Neural-network predictions for materials that may not exist.

orthorhombic Zn$_2$Sb$_2$O$_7$ (Amm2) was studied in ML-r²SCAN, where its hole density of states mass equals 3.82 m_e.

Within ML-r2SCAN+rVV10, monoclinic LaAgGeTe$_3$ (P2$_1$/m) is found to have a hole density of states mass of 1.21 m_e.

monoclinic Ba$_3$PO$_2$N$_2$H (P2$_1$/c) was studied in ML-r²SCAN, where its hole density of states mass equals 5.1 m_e.

triclinic NaUAg$_2$I$_7$Br$_4$ (P$\bar{1}$) was studied in ML-r2SCAN+rVV10, where its hole density of states mass equals 3.63 m_e.

cubic Cs$_3$AsSe$_3$ (P2$_1$3) was studied in ML-r2SCAN+rVV10, where its hole density of states mass equals 15.7 m_e.

Within ML-r2SCAN+rVV10, triclinic Cu(H$_3$PSe$_4$)$_2$(H$_2$PSe$_4$)$_2$ (P$\bar{1}$) is found to have a hole density of states mass of 4.2 m_e.

rhombohedral RbTlI$_2$ (R$\bar{3}$m) was studied in ML-r2SCAN+rVV10, where its hole density of states mass equals 4.1 m_e.

tetragonal Ca$_5$B$_4$TeO$_{14}$ (P4/mnc) was studied in ML-r²SCAN, where its hole density of states mass equals 7.3 m_e.